- NbO/Si (001), with interfacial Sb: ML-r²SCAN with HSE06 band edges (remark: this method failed a lab check) Schottky barrier Φ_n 0.37 eV
- YScO3/CaHfO3 interface on a (001) Ba0.5Pb0.5Ti0.25Ge0.75O3 substrate: an ML model of a dielectric-dependent hybrid+SOC (remark: this method failed a lab check) conduction band discontinuity ΔE_c (positive if higher in the second layer) -0.51 eV
- orthorhombic Bi4 Mo1 Ru1 (P21212, #18): ML-r²SCAN+rVV10 shear modulus G 41.3 GPa
- monoclinic Cl1 F3 Tc1 (Pc, #7): ML-r²SCAN+rVV10 m_e* 14.3 m₀